Si<sub>0.72</sub>Al<sub>0.16</sub>Sc<sub>0.12</sub>O<sub>1.62</sub>N<sub>0.16</sub> glass / ML-DFT-r2SCAN (remark: a learned potential made the glass) / E<sub>form</sub>: -2.8 eV/atom
amorphous Al79Si21 oxynitride with 9% N / ML-DFT-r2SCAN (remark: a learned potential made the glass) / E<sub>form</sub>: -2.9 eV/atom
amorphous Sb51Ti30La19 oxide / ML-DFT-r2SCAN (remark: a learned potential made the glass) / E<sub>form</sub>: -2.5 eV/atom
Si<sub>0.97</sub>Ti<sub>0.03</sub>O<sub>1.43</sub>N<sub>0.38</sub> glass / ML-DFT-r2SCAN (remark: a learned potential made the glass) / E<sub>form</sub>: -2.4 eV/atom
Ge<sub>10</sub>Sb<sub>21</sub>As<sub>35</sub>Se<sub>34</sub> glass / ML-r2SCAN+D3 (remark: a learned potential made the glass) / E<sub>form</sub>: 0.0 eV/atom
69.3SiO<sub>2</sub>-25.5La<sub>2</sub>O<sub>3</sub>-5.2Al<sub>2</sub>O<sub>3</sub> glass (mol%) / ML-DFT-r2SCAN (remark: a learned potential made the glass) / E<sub>form</sub>: -3.3 eV/atom
Ge<sub>36</sub>Sc<sub>6</sub>Ga<sub>58</sub> glass / ML-r2SCAN+D3 (remark: a learned potential made the glass) / E<sub>form</sub>: -0.5 eV/atom
66Ta<sub>2</sub>O<sub>5</sub>-20La<sub>2</sub>O<sub>3</sub>-14Al<sub>2</sub>O<sub>3</sub> glass (mol%) / ML-DFT-r2SCAN (remark: a learned potential made the glass) / E<sub>form</sub>: -3.1 eV/atom
Ga<sub>29</sub>Sb<sub>19</sub>Ge<sub>9</sub>Te<sub>26</sub>Se<sub>17</sub> glass / ML-r2SCAN+D3 (remark: a learned potential made the glass) / E<sub>form</sub>: -0.2 eV/atom
45.8La<sub>2</sub>O<sub>3</sub>-41.1Y<sub>2</sub>O<sub>3</sub>-13.1SiO<sub>2</sub> glass (mol%) / ML-DFT-r2SCAN (remark: a learned potential made the glass) / E<sub>form</sub>: -3.5 eV/atom
35.1Al<sub>2</sub>O<sub>3</sub>-58.1SiO<sub>2</sub>-6.8TiO<sub>2</sub> glass (mol%) / ML-DFT-r2SCAN (remark: a learned potential made the glass) / E<sub>form</sub>: -3.0 eV/atom
Sb<sub>18</sub>Si<sub>25</sub>Ge<sub>14</sub>Te<sub>17</sub>Se<sub>26</sub> glass / ML-r2SCAN+D3 (remark: a learned potential made the glass) / E<sub>form</sub>: 0.0 eV/atom